Neural-network predictions for real and hypothetical materials

Crystal; Space group; Case; Functional; Remark; Result
Cu4Fe2Se4I5; I4/m; -; ML-r²SCAN+rVV10 and HSE06; -; electronic permittivity 8.1
monolayer SnSe2 on Mo(110); -; -; ML-r²SCAN+rVV10; -; unrelaxed work of separation 6.36 J/m²
Tl4Zn3Cd3Sb8; No. 166; -; ML-r2SCAN; -; energy of formation -0.02 eV/atom
SrRh6HgBi4; No. 2; (1 1 -1) surface plane; ML-r2SCAN; -; work function 3.88 eV
Ti; P63/mmc; dilute Zr solute; ML-r2SCAN; -; heat of solution from its element 0.32 eV
RbTlCdTe2Se; Cc; -; ML-r²SCAN+rVV10; -; shear modulus 8.6 GPa
a-Sr0.6Al0.4O1.46N0.16 on top of AlGaAs2; -; -; ML-r²SCAN with hybrid band edges; "a learned potential made the glass; this method failed a lab check"; electron barrier 1.10 eV
In3AlGeSnAs4; No. 8; V_In defect; an ML model of the study of a defect (r²SCAN+rVV10, against HSE06's band edges); further charges may be stable; defect's formation energy in mid-gap, under the growth that favours it 2.24 eV
Sr2Sc2Se5; Cmc21; at 300 K; ML-r2SCAN; -; isotopically pure lattice thermal conductivity 1.39 W/(m K)
LaAl5RuRh7; No. 63; -; ML-r2SCAN; -; energy of formation -0.88 eV/atom
TaIr3(100) grown on cubic PbTiO3(100); -; -; ML-r²SCAN+rVV10; this method failed a lab check; work of separation 3.43 J/m²
Sr2GaTiS5; No. 36; -; ML-r2SCAN; -; predicted band gap 0.63 eV
PdTa; No. 198; interchange of one Ta atom and one Pd atom, charge: 0; ML-r2SCAN; -; energy to exchange two nearby atoms 1.31 eV
CuMg2AlSe4; No. 121; N_Se defect; ML-r²SCAN with HSE06 band edges; further charges may be stable; transition level above valence band (0/-1) 0.86 eV
ZrNiPt2; No. 123; (1 1 0) surface plane; ML-r2SCAN; -; work function 4.39 eV
WO(P2O7); No. 12; H_i defect; ML-r²SCAN+rVV10 with HSE06 band edges; further charges may be stable; transition level above valence band (+1/0) 2.63 eV
Cd2TiO4; No. 95; F_O defect; ML-r²SCAN with HSE06 band edges; further charges may be stable; transition level above valence band (0/-1) 3.44 eV
SmZn6Sn6; No. 191; (0001) surface plane; ML-r2SCAN; -; work function 4.44 eV
TiSi2(010) (Cmcm) grown on GaTe(20-1); -; -; ML-r²SCAN+rVV10; this method failed a lab check; work of separation 0.87 J/m²
Lu3BiRu4O14; No. 166; -; ML-r2SCAN; without LO-TO splitting; top optical phonon 706 cm-1
Sc2S2(S2); No. 12; V_Sc⁰ defect, Sc-rich; ML-r2SCAN; -; defect formation energy 8.21 eV
La3HfO; No. 221; -; ML-r²SCAN+rVV10; -; shear modulus 35.6 GPa
barium triselenide; No. 113; Br_Se defect; ML-HSE06; further charges may be stable; transition level above valence band (0/-1) 1.18 eV
Al3P4; C2/m; (001) surface; ML-r2SCAN; -; surface energy 0.51 J/m2
K2CuAs; No. 63; -; ML-optB86b-vdW; -; predicted band gap 1.02 eV
K2(SeH)Br; No. 11; -; ML-r²SCAN+rVV10; -; bulk modulus 14.6 GPa
HfZr3N2; No. 194; (10-10) surface plane; ML-RPBE; -; adsorption energy of CO by RPBE -2.52 eV
junction between BaGe0.25Ti0.75O3 and PbGeO3, strained to LSAT (001); -; -; an ML model of a dielectric-dependent hybrid+SOC; this method failed a lab check; hole barrier from the first layer into the second -0.66 eV
CuMg14BS16; I-42m; -; ML-r2SCAN; -; mean electron mass 0.44 m_e
junction between In0.1875Al0.6875Ga0.125P and Ga0.625Al0.375P, strained to GaAs (001); -; -; ML-HSE06+SOC; this method failed a lab check; hole barrier from the first layer into the second -0.26 eV
RhIrSb2Se2; P21; Rh on Sb's site, in the growth that favours it most; ML-r²SCAN with HSE06 band edges; further charges may be stable; formation energy with Fermi level in mid gap 2.27 eV
Y6AlGaSi2Ge2; No. 123; -; ML-r2SCAN; -; bulk modulus 75 GPa